ML-DFT-r2SCAN predicts that Sr₂Ga₄Co₂NiRu (P4̄m2) has a G of 42.2 GPa.
ML-DFT-r2SCAN predicts that the (102) surface of Zr2Ru (P4/mmm) has a workfunction of 3.98 eV.
ML-HSE06 + SOC gives Al0.9375Ga0.0625As/Si0.84375Ge0.15625 on GaSb(110) (remark: this method failed a lab check) a ΔE_v (first layer relative to the second layer) of -0.51 eV.
ML-BEEF-vdW, on RPBE's structures predicts that the (010) surface of Ti3Cu4Bi3S9 (P1) has an adsorption energy ΔE_H calculated with the BEEF-vdW functional of 0.15 eV.
ML-DFT-PBEsol predicts that La11Y4Ni2Pt12 (P-1) has a bulk elastic modulus of 81 GPa.
ML-r2SCAN+rVV10 gives As₂Sn₂Te₂S₃ (P3̄m1) a hole mass of 0.241 mₑ.
ML-r2SCAN+rVV10 predicts that Ti(0001) on Ni2B(101) (CuAl2 structure) (remark: this method failed a lab check) has a work of separation of 5.36 J/m².
ML-DFT-r2SCAN gives Pt₅Cu₄Zn (P4/mmm) a ΔH_f of -0.25 eV/atom.
ML-r2SCAN+rVV10 gives Li(110) [Im3̄m] deposited on KHoS₂(0001) [R3̄m] (remark: this method failed a lab check) a work of separation of 0.16 J/m².
ML-DFT-r2SCAN gives YMg₂Co (Cmcm) an ω_p of 2.58 eV.
ML-DFT-r2SCAN gives CaSn3SeS3 (P-31m) a κ_L (avg., isotopically pure, 300 K, r2SCAN-BTE) of 1.21 W/m-K.
ML-DFT-r2SCAN predicts that La₅TaGe₃S₃ (R3m) has an estimated E_g of 0.00 eV.
ML-DFT-r2SCAN gives the (110) facet of MoSi (P2₁3) an E_surf of 2.33 J/m².
ML-HSE06 + SOC predicts that Hg0.125Zn0.875S0.1875Se0.8125/Hg0.125Mg0.875S on GaAs(001) (remark: this method failed a lab check) has a ΔE_c (second layer relative to the first layer) of 0.25 eV.
ML-r2SCAN+rVV10 gives Cs3Sn2P5S18 (Cc) a m_e* of 2.09 mₑ.
ML-r2SCAN+D3 predicts that arsenic-antimony-tellurium-sulfur glass (38 at.% As, 21 at.% Sb, 23 at.% Te and 18 at.% S) (remark: a learned potential made the glass) has a formation energy per atom (ΔE_f) of 0.02 eV/atom.
ML-r2SCAN, quasi-harmonic to first order gives Ca₆CoO₇ (R3̄) a mean linear thermal expansion coefficient at 300 K from r2SCAN of 13.1 ppm/K.
ML-PBEsol + SOC predicts that Na₁₄Y₇U₇CoIr₂ (Pmc2₁) has a resistivity ρ at 300 K of 115 μΩ cm.
ML-DFT-r2SCAN predicts that VNi2Ir8 (C2/m) has an ω_p of 3.62 eV.
ML-r2SCAN+rVV10 with HSE06 band edges gives Cu(001) on BaWO₄(001) a Schottky barrier height for electrons of 1.86 eV.
ML-DFT-PBEsol gives Ti₂₃Sn₇GeO₉ (P3̄1m) a G of 60 GPa.
ML-r2SCAN+rVV10 with HSE06 band edges gives Pt3Sn(111) on Nb2O5(111) (B-type pentoxide structure) a Schottky barrier height for electrons of 0.87 eV.
ML-r2SCAN with HSE06's shift gives amorphous Co67Ge20Hf13 oxide (remark: a learned potential made the glass; this method failed a lab check) an estimated Tauc gap of 4.06 eV.
ML-r2SCAN+rVV10 predicts that ordered Mg₀.₅Hg₀.₅Te (Amm2) (remark: without LO-TO splitting) has a highest Γ-point phonon frequency of 261 1/cm.
ML-DD-RSH-CAM gives Ni on Ba's site in Ba3Sr4O7 (Immm) (remark: further charges may be stable) a (+1/0) CTL above the VBM of 1.94 eV.
ML-DFT-r2SCAN predicts that Ba₂NCl (P3̄m1) has a hole mass of 3.8 mₑ.
ML-DFT-HSE06 gives MoS₂Br₂ (Cc) a high-frequency dielectric constant ε_∞ of 5.33.
ML-r2SCAN with HSE06 band edges predicts that RhBi in contact with GaN(0001) (remark: this method failed a lab check) has a Schottky barrier height for electrons of 0.49 eV.
ML-r2SCAN+rVV10 predicts that Si₂₅.₃Al₁₁.₉O₅₁.₅N₁₁.₃ glass (remark: a learned potential made the glass) has a formation energy per atom (E_form) of -2.62 eV/atom.
ML-r2SCAN+rVV10 gives the (221) surface of CaSnBi4RhAu4 (C222) a workfunction of 4.20 eV.
ML-DFT-r2SCAN predicts that NaTbP₂S₆ (P1̄) has a G of 16.4 GPa.
ML-HSE06 + SOC predicts that InP/Al0.4375Ga0.5625As0.25Sb0.75 on GaSb(001) (remark: this method failed a lab check) has a ΔE_v (first layer relative to the second layer) of -0.58 eV.